Surrogate-model predictions

Calculations on a PbS (110) (Fm-3m)/Rb2SnCl6 (110) (Fm-3m) junction with estimated r2SCAN+rVV10 yield a work of separation W_sep of 0.24 J/m^2.
Calculations on a HoMg (100) (Pm-3m)/Dy2O2Te (102) (I4/mmm) junction with estimated r2SCAN+rVV10 (remark: this method failed a lab check: work of separation) yield a work of separation W_sep of 1.84 J/m^2.